Surrogate-model predictions

Q: What does ML-r2SCAN+rVV10 and r2SCAN give for Ba2SSe [R-3m]?
A: The hole Frohlich coupling is 2.82.

Q: What does ML-r2SCAN+rVV10 and r2SCAN give for Ba₂HfSe₃S [No. 71]?
A: The hole Frohlich coupling is 2.50.